Estimates for ideal, clean interfaces

Fm-3m Ir(110) on Fm-3m PaN(100) by ML-predicted r²SCAN+rVV10 => interface separation energy 4.5 J/m2
face-centered cubic Pt (110)/monoclinic Pt$_6$Si$_5$ (001) stack by ML-predicted r²SCAN+rVV10 => interface separation energy 4.5 J/m2
interface between Cr (110) and rutile-type GeO$_2$ (100) by ML-predicted r²SCAN+rVV10 (remark: this method failed a lab check: a work of adhesion's change between two substrates) => work of interfacial separation per unit area 3.6 J/m2
L12-ordered CuAu$_3$ (100)/body-centered cubic Na (110) stack by ML-predicted r²SCAN+rVV10 => interface separation energy 1.7 J/m2
cubic Cu$_3$Au (100)/cubic SiGe (110) stack by ML-predicted r²SCAN+rVV10 (remark: this method failed a lab check: work of separation) => interface separation energy 2.8 J/m2
P21/c Pt5Se4(001) on Pm-3m PrHg(110) by ML-predicted r²SCAN+rVV10 => interface separation energy 2.3 J/m2
interface between Cu$_3$Au (111) and S-terminated Ti$_2$SC (0001) by ML-predicted r²SCAN+rVV10 (remark: this method has passed no lab check, and failed one on pairs that react) => work of interfacial separation per unit area 1.5 J/m2
orthorhombic MgGeN$_2$ (120)/orthorhombic KCuO$_2$ (110) stack by ML-predicted r²SCAN+rVV10 => interface separation energy 1 J/m2
tetragonal Pd$_4$S (100)/rhombohedral MgTiO$_3$ (0001) stack by ML-predicted r²SCAN+rVV10 (remark: this method failed a lab check: work of separation) => interface separation energy 1.2 J/m2
P6/mmm YGa2(10-11) on P-62m Pt2Ge(10-11) by ML-predicted r²SCAN+rVV10 => interface separation energy 3 J/m2
Li3P(10-10)/LiCoO2(10-14) by ML-predicted r²SCAN+rVV10 => interface separation energy 0.8 J/m2
P63/mmc AlTi4N3(0001) on I4/mcm TiSb2(110) by ML-predicted r²SCAN+rVV10 => interface separation energy 3.4 J/m2